ML-HSE06 + spin-orbit coupling predicts that the In0.125Ga0.875As/Zn0.1875Mg0.8125S0.75Se0.25 heterojunction, coherently strained to (001)-oriented GaAs (remark: this method failed a lab check) has a conduction band offset (Zn0.1875Mg0.8125S0.75Se0.25 relative to In0.125Ga0.875As) of 0.56 eV.
ML-HSE06 + spin-orbit coupling gives the GaAs/Si0.875Sn0.125 heterojunction, coherently strained to (001)-oriented ZnSe (remark: this method failed a lab check) a conduction band offset (Si0.875Sn0.125 relative to GaAs) of -0.29 eV.
ML-HSE06 + spin-orbit coupling predicts that In0.3125Al0.3125Ga0.375As0.5Sb0.5/Cd0.875Mg0.125Se on InAs(001) (remark: this method failed a lab check) has a conduction band offset (Cd0.875Mg0.125Se relative to In0.3125Al0.3125Ga0.375As0.5Sb0.5) of -0.39 eV.
ML-HSE06 + spin-orbit coupling gives the Zn0.5625Cd0.4375Se0.375Te0.625/Zn0.9375Mg0.0625Se0.1875Te0.8125 heterojunction, coherently strained to (001)-oriented AlAs0.125Sb0.875 (remark: this method failed a lab check) a conduction band offset (Zn0.9375Mg0.0625Se0.1875Te0.8125 relative to Zn0.5625Cd0.4375Se0.375Te0.625) of 0.49 eV.
ML-HSE06 + spin-orbit coupling predicts that Cd0.8125Mg0.1875Se/ZnTe on ZnTe(001) (remark: this method failed a lab check) has a conduction band offset (ZnTe relative to Cd0.8125Mg0.1875Se) of 1.20 eV.
ML-HSE06 + spin-orbit coupling gives the GaAs/In0.4375Ga0.5625As heterojunction, coherently strained to (110)-oriented GaAs (remark: this method failed a lab check) a conduction band offset (In0.4375Ga0.5625As relative to GaAs) of -0.27 eV.
ML-HSE06 + spin-orbit coupling gives the In0.125Ga0.875As0.125P0.875/InP heterojunction, coherently strained to (110)-oriented InP0.9375Sb0.0625 (remark: this method failed a lab check) a conduction band offset (InP relative to In0.125Ga0.875As0.125P0.875) of 0.09 eV.
ML-HSE06 + spin-orbit coupling predicts that the GaAs/In0.125Al0.875As0.375P0.625 heterojunction, coherently strained to (001)-oriented InP (remark: this method failed a lab check) has a conduction band offset (In0.125Al0.875As0.375P0.625 relative to GaAs) of 0.23 eV.
ML-HSE06 + spin-orbit coupling gives the AlAs0.75Sb0.25/Si0.1875Ge0.8125 heterojunction, coherently strained to (110)-oriented InAs (remark: this method failed a lab check) a conduction band offset (Si0.1875Ge0.8125 relative to AlAs0.75Sb0.25) of -0.87 eV.
ML-HSE06 + spin-orbit coupling predicts that the In0.4375Ga0.5625As0.625P0.375/AlAs0.8125P0.1875 heterojunction, coherently strained to (110)-oriented AlAs (remark: this method failed a lab check) has a conduction band offset (AlAs0.8125P0.1875 relative to In0.4375Ga0.5625As0.625P0.375) of 0.16 eV.
ML-HSE06 + spin-orbit coupling predicts that the CdSe/Hg0.0625Cd0.9375Se heterojunction, coherently strained to (110)-oriented ZnTe (remark: this method failed a lab check) has a conduction band offset (Hg0.0625Cd0.9375Se relative to CdSe) of -0.09 eV.
ML-HSE06 + spin-orbit coupling gives the In0.5Ga0.5P/Al0.75Ga0.25As0.5Sb0.5 heterojunction, coherently strained to (001)-oriented GaAs (remark: this method failed a lab check) a conduction band offset (Al0.75Ga0.25As0.5Sb0.5 relative to In0.5Ga0.5P) of -0.01 eV.
ML-HSE06 + spin-orbit coupling gives the GaAs0.875P0.125/Zn0.875Mg0.125Se heterojunction, coherently strained to (001)-oriented AlAs (remark: this method failed a lab check) a conduction band offset (Zn0.875Mg0.125Se relative to GaAs0.875P0.125) of 0.06 eV.
ML-HSE06 + spin-orbit coupling gives the In0.625Al0.375As/Si0.3125Ge0.6875 heterojunction, coherently strained to (001)-oriented In0.3125Ga0.6875As (remark: this method failed a lab check) a conduction band offset (Si0.3125Ge0.6875 relative to In0.625Al0.375As) of -0.12 eV.
ML-HSE06 + spin-orbit coupling predicts that the In0.9375Ga0.0625As/ZnTe heterojunction, coherently strained to (001)-oriented GaSb (remark: this method failed a lab check) has a conduction band offset (ZnTe relative to In0.9375Ga0.0625As) of 1.56 eV.
ML-HSE06 + spin-orbit coupling predicts that the GaAs0.9375Sb0.0625/In0.3125Al0.6875P heterojunction, coherently strained to (001)-oriented AlP (remark: this method failed a lab check) has a conduction band offset (In0.3125Al0.6875P relative to GaAs0.9375Sb0.0625) of -0.30 eV.